Machine-learning estimates, not calculations

crystal; symmetry; case; method; result
alpha-Al2O3; R-3c; substitutional Be on the Al site next to Ge at a site normally held by Al; ML-HSE06; fixed-charge binding energy for Be_Al(-1) + Ge_Al(-1) → Be_Al–Ge_Al(-2) -0.25 eV
HfO2; Pca21; Re_Hf substitutional defect adjacent to a single Al atom replacing Hf; ML-estimated HSE06; binding energy (positive if they attract) (Al_Hf(-1) + Re_Hf(-2) → Al_Hf–Re_Hf(-3)) -0.08 eV